GeBFe has an ML-estimated Debye temperature of 476 kelvins.
HfFeTi0.05Ta0.95 has an ML-estimated Debye temperature of 230 kelvins.